Compound; Symmetry; System; Functional; Remark; Result
Fm-3m SrSe(100) on top of I4/m CsAgO(110); -; -; ML-r2SCAN+rVV10; this method failed a lab check; work of separation 0.40 J/m²
Hf₂Zr₁₄Ga₄HO₇; P-4m2; (1 0 2)-oriented surface; ML-DFT-r2SCAN; -; surface energy 1.72 J/m2
lithium actinium aluminum oxide (Li₂AcAlO₄); I-42m; O vacancy diffusion, ion charge: -2, path: the easiest; ML-HSE06 on a learned potential's paths; -; migration barrier 0.66 eV
bismuth scandium tantalum oxide (BiScTa₂O₈); P-1; (0 0 1)-oriented surface; ML-r2SCAN+rVV10; -; surface energy 0.96 J/m2
intermetallic La₈Au₂Ga; C2/m; -; ML-DFT-r2SCAN; -; bulk modulus 38.5 GPa
Fm-3m NaF(100)/Fm-3m SrSe(100) junction; -; -; ML-r2SCAN+rVV10 with HSE06 band edges; -; valence offset (film less substrate) -4.66 eV
silver rhodium selenide (AgRhSe₄); P2/m; -; ML-DFT-r2SCAN; without LO-TO splitting; top optical phonon 253 cm-1
β-In0.25Ga1.75O3/β-Al1.25In0.5Ga0.25O3 on β-In0.25Ga1.75O3(010); -; -; an ML model of a dielectric-dependent hybrid + SOC; this method failed a lab check; hole barrier from the first layer into the second 0.12 eV
P4₂/nmc Zn₃P₂(100)/Pnnm PtO₂(100) junction, lattice match 2; -; -; ML-r2SCAN+rVV10 with HSE06 band edges; -; valence offset (film less substrate) 0.82 eV
Ia-3 Pr₂O₃(110) on top of I-42d CuInS₂(110); -; -; ML-r2SCAN+rVV10; this method failed a lab check; work of separation 1.43 J/m²
intermetallic BaPd₃Bi; Imma; (1 0 1)-oriented surface; ML-RPBE; -; adsorption energy of CO by RPBE -1.50 eV
AgNbO₃/LaIn₀.₅Al₀.₅O₃ interface, pseudomorphic on PrScO₃(001); -; -; an ML model of a dielectric-dependent hybrid + SOC; this method failed a lab check; hole barrier from the first layer into the second 0.95 eV
amorphous Ge₂₀Si₃₀Se₃₆S₁₄; -; -; ML-r2SCAN+D3; a learned potential made the glass; predicted gap without tail states 1.76 eV
barium manganese vanadium oxide (BaMn₆V₄O₁₇); R-3m; -; ML-DFT-r2SCAN; -; electronic permittivity 5.00
MgMo7Cl48; Immm; -; ML-HSE06+D3; -; energy of formation -0.87 eV/atom
HfNi2Rh; Pmmn; -; ML-DFT-r2SCAN; -; phonon-limited resistivity at 300 K 24.7 μΩ cm